Surrogate-model predictions

When a F-43m SiC(100)/I-42m Ag2BaGeS4(001) junction is calculated with surrogate r2SCAN+rVV10, the work of separation (WoS) is 2.2 J/m2.
We ran surrogate r2SCAN+rVV10 on I-42m Cu2HgSiTe4(110) on Fm-3m Na2Se(110) and found that its work of separation (WoS) is 0.74 J/m2.
We ran surrogate r2SCAN+rVV10 on an Y(0001) coating on Al-terminated aluminium diboride-type AlB2(0001) (remark: this method has passed no lab check, and failed one on pairs that react) and found that its interfacial cleavage energy is 2.84 J/m2.
We ran surrogate r2SCAN+rVV10 on P63/mcm Zr5Al3C(10-10) on R-3m LiPb(11-20) and found that its work of separation (WoS) is 1.7 J/m2.